Predictions of a model fitted to DFT for materials that may not exist:

We ran ML-r2SCAN on LiNiBO₃ (space group C2/c) (at T = 300 K) and found that its isotopically pure lattice thermal conductivity is 9.1 W/(m K). When Mo₃Mn deposited on a-ZrO₂ is calculated with ML-r2SCAN (remark: a learned potential made the glass), the unrelaxed work of separation is 2.99 J/m². We ran ML-r2SCAN+rVV10 on the TiSe₂/1L BiOI junction and found that its unrelaxed work of separation W_sep is 0.24 J/m². When amorphous Al61P25K8Si6 oxide is calculated with ML-r2SCAN+rVV10 (remark: a learned potential made the glass), the energy of formation is -2.95 eV per atom. When the (131) surface of CaAl2Ni9Sb9Ru3 (space group Cmmm) is calculated with ML-r2SCAN+rVV10, the specific surface energy is 1.25 J/m². When the GaAs–Al₀.₁₈₇₅Ga₀.₈₁₂₅As₀.₀₆₂₅P₀.₉₃₇₅ heterointerface grown on InP(001) is calculated with ML-HSE06 + spin-orbit coupling (remark: this method failed a lab check), the valence band discontinuity ΔE_v (positive if higher in GaAs) is 0.29 eV. When amorphous Ge83Ti17 oxynitride with 19% N is calculated with ML-r2SCAN (remark: a learned potential made the glass), the ΔE_f is -1.92 eV per atom. We ran ML-r2SCAN on SrSe (space group Fm3̄m) and found that its direction-averaged coefficient of linear thermal expansion (CLTE) at 300 K is 13.3 ppm/°C. When HgZn(SCN)₄ (space group I4̄) is calculated with ML-r2SCANh, the static ε_r is 6.07. We ran ML-HSE06 + spin-orbit coupling on the In₀.₇₅Al₀.₁₂₅Ga₀.₁₂₅As–AlSb heterointerface grown on InP(001) (remark: this method failed a lab check) and found that its valence band discontinuity ΔE_v (positive if higher in In₀.₇₅Al₀.₁₂₅Ga₀.₁₂₅As) is -0.47 eV. We ran ML-r2SCAN+rVV10 on Pm-3m TmMg(110) on Pn-3m Cu2O(110), fit 2 (remark: this method failed a lab check) and found that its interface separation energy is 4.11 J/m². We ran an ML model of the study of a defect (r2SCAN, against HSE06's band edges) on an interstitial nickel atom in CdSe (space group F4̄3m) (remark: further charges may be stable) and found that its mid-gap defect formation energy in the most favourable chemical-potential limit is 1.25 eV.